Machine-learning estimates for possibly hypothetical materials (not simulated directly).

We ran ML-r2SCAN+rVV10 with HSE06 band edges on a BiScO3(010) [Cc]/ZrO2(110) [Fm-3m] junction and found that its VBO (film relative to the substrate) is 0.36 eV. We ran ML-r2SCAN+rVV10 with HSE06 band edges on a BeO2H2(001) [P212121]/Ag2SiO3(001) [P212121] junction and found that its VBO (film relative to the substrate) is -2.10 eV. When a ZrSe3(101) [P21/m]/BaSnO3(100) [Pm-3m] junction, fit 2 is calculated with ML-r2SCAN+rVV10 with HSE06 band edges, the VBO (film relative to the substrate) is 2.19 eV. We ran ML-r2SCAN+rVV10 with HSE06 band edges on a PbTe(100) [Fm-3m]/MgSe2(110) [Pa-3] junction and found that its VBO (film relative to the substrate) is 0.86 eV. When P63mc CdS(11-20) on Fm-3m KBr(110) is calculated with ML-r2SCAN+rVV10 with HSE06 band edges, the VBO (film relative to the substrate) is 1.10 eV. When an AlGaAs2(100) [P-4m2] [zincblende (110)]/SrSb2O6(11-20) [P-31m] junction is calculated with ML-r2SCAN+rVV10 with HSE06 band edges, the VBO (film relative to the substrate) is 3.67 eV. We ran ML-r2SCAN+rVV10 with HSE06 band edges on Fm-3m MgO(100) on P21/c Bi2O3(10-1) and found that its VBO (film relative to the substrate) is -0.57 eV. We ran ML-r2SCAN+rVV10 with HSE06 band edges on a GaN(10-10) [P63mc]/BaMoO4(001) [I41/a] junction and found that its VBO (film relative to the substrate) is 2.45 eV. We ran ML-r2SCAN+rVV10 with HSE06 band edges on a LuTaO4(11-1) [P2/c]/CaBr2(010) [Pnnm] junction, fit 2 and found that its VBO (film relative to the substrate) is -1.26 eV. When a CaS(100) [Fm-3m]/Ge2ON2(110) [Cmc21] junction is calculated with ML-r2SCAN+rVV10 with HSE06 band edges, the VBO (film relative to the substrate) is 0.98 eV. When a BaCu2O2(001) [I41/amd]/CdS(110) [F-43m] junction is calculated with ML-r2SCAN+rVV10 with HSE06 band edges, the VBO (film relative to the substrate) is 0.85 eV. We ran ML-r2SCAN+rVV10 with HSE06 band edges on a NaMgAs(001) [P4/nmm]/MgAl2O4(110) [Fd-3m] junction and found that its VBO (film relative to the substrate) is 3.91 eV. We ran ML-r2SCAN+rVV10 with HSE06 band edges on C2/c BiVO4(010) on C2/c VS4(11-1) and found that its VBO (film relative to the substrate) is -2.04 eV. We ran ML-r2SCAN+rVV10 with HSE06 band edges on Pnma SrCO3(100) on Pnma GdAlO3(001), fit 2 (remark: 4f levels left out) and found that its VBO (film relative to the substrate) is -0.71 eV. When Pnma CaTiO3(010) on Fd-3m Si(111), fit 3 is calculated with ML-r2SCAN+rVV10 with HSE06 band edges, the VBO (film relative to the substrate) is -2.95 eV. We ran ML-r2SCAN+rVV10 with HSE06 band edges on a ZnS(110) [F-43m]/Ga2O3(0001) [R-3c] junction and found that its VBO (film relative to the substrate) is 1.58 eV. We ran ML-r2SCAN+rVV10 with HSE06 band edges on Fm-3m KF(100) on Fm-3m RbCl(100) and found that its VBO (film relative to the substrate) is -1.06 eV. We ran ML-r2SCAN+rVV10 with HSE06 band edges on Fm-3m PbS(100) on P-4m2 InGaAs2(100) [zincblende (110)] and found that its VBO (film relative to the substrate) is -0.14 eV. We ran ML-r2SCAN+rVV10 with HSE06 band edges on F-43m LiZnP(110) on Pnma ScAlO3(110) and found that its VBO (film relative to the substrate) is 3.56 eV. We ran ML-r2SCAN+rVV10 with HSE06 band edges on a Bi2O2Te(101) [I4/mmm]/GaAs(100) [F-43m] junction, fit 2 and found that its VBO (film relative to the substrate) is -0.48 eV. When a SiO2(110) [I-42d]/InAs(110) [F-43m] junction is calculated with ML-r2SCAN+rVV10 with HSE06 band edges, the VBO (film relative to the substrate) is -4.04 eV. When a CoAl2O4(100) [Fd-3m]/SrTiN2(001) [P4/nmm] junction is calculated with ML-r2SCAN+rVV10 with HSE06 band edges, the VBO (film relative to the substrate) is -1.92 eV. When a ZnPdF6(0001) [R-3]/SnSb2Te4(0001) [R-3m] junction is calculated with ML-r2SCAN+rVV10 with HSE06 band edges, the VBO (film relative to the substrate) is -3.48 eV. We ran ML-r2SCAN+rVV10 with HSE06 band edges on a NaF(100) [Fm-3m]/As2Te3(001) [C2/m] junction and found that its VBO (film relative to the substrate) is -3.79 eV.